Values estimated by a neural network for materials that may not exist:

We ran ML-r²SCAN on SrRuAsGe2 [I-4m2, No. 119] and found that its estimated band gap is 0.00 eV. We ran ML-r²SCAN on BaMg2Al8Ni5O20 [P-1, No. 2] and found that its hole mass is 8.3 m_e. We ran ML-RPBE on the (130) surface of LiMnFe6CoGe7 [Cmcm] and found that its adsorption energy of CO by RPBE is -1.65 eV. When NaInP [C2/m, No. 12] is calculated with ML-r2SCAN+rVV10, the mean electron mass is 0.233 m_e. We ran ML-r²SCAN on Cs2Zr3NpO12 [R-3m, No. 166] and found that its estimated band gap is 0.79 eV. We ran an ML model of a learned potential on amorphous Al59Ge23Ta18 oxide and found that its density is 4.17 g/cm³. When Ca2IrSi2 [C2/m] is calculated with ML-r²SCAN, the estimated band gap is 0.00 eV. We ran ML-r2SCAN+rVV10 on Y-Mg-O-N glass (cation ratio Y:Mg = 58:42, N/(N+O) = 0.63) (remark: a learned potential made the glass) and found that its formation energy is -2.02 eV/atom. When the (1-21) surface of Pd13Sb2 [P-1] is calculated with ML-r2SCAN+rVV10, the work function is 5.06 eV. We ran ML-r2SCAN+rVV10 on Rb2K3AtO6 [C2/m, No. 12] and found that its shear modulus is 23.3 GPa. When FeAuO2 [R-3m, No. 166] is calculated with ML-r2SCAN+U, the shear modulus is 52 GPa. We ran ML-r2SCAN+rVV10 on NpSe2BrCl [P-1, No. 2] and found that its hole mass is 7.1 m_e. When Rh7Bi4S4 [C2/m, No. 12] is calculated with ML-r²SCAN, the shear modulus is 35.2 GPa. When VMoMn4 [F-43m, No. 216] is calculated with ML-r²SCAN, the energy of formation is 0.12 eV/atom. We ran ML-RPBE on the (010) surface of Ba8MgSn7O16 [Cm] and found that its adsorption energy of N by RPBE is 1.33 eV. We ran ML-r²SCAN on a dilute Ge solute in Hf [P63/mmc] and found that its heat of solution from its element is -0.63 eV. When Ti at infinite dilution in Al [P6_3/mmc, No. 194] is calculated with ML-r²SCAN, the heat of solution from its element is -1.07 eV. When a (112)-oriented YCoCuGe2 surface [I-4m2, No. 119] is calculated with ML-RPBE, the adsorption energy of H by RPBE is -0.15 eV. When ScGa3Ir3O11 [F-43m, No. 216] is calculated with ML-r²SCAN, the plasma frequency is 0.81 eV. We ran ML-r2SCAN on a learned potential's paths on oxygen vacancy (V_{O}) diffusion in Ga2TaO3 [Cmcm, No. 63] (path: the easiest) and found that its migration barrier is 1.02 eV. When a (110)-oriented HgZnSe2 surface [I-42d, No. 122] (from the bulk band edges) is calculated with ML-HSE, the ionization energy is 5.97 eV. We ran ML-r²SCAN on YTa2TiCu4 [R3m, No. 160] and found that its estimated band gap is 0.00 eV. When Pt3Pb on Si(111), with segregated Bi is calculated with ML-r2SCAN with HSE06 band edges (remark: this method failed a lab check), the electron barrier is 0.56 eV. We ran ML-r²SCAN on the point defect V_{Si}× in NiSi3 [Cmce, No. 64] (Si-rich conditions) and found that its defect formation energy is 0.95 eV.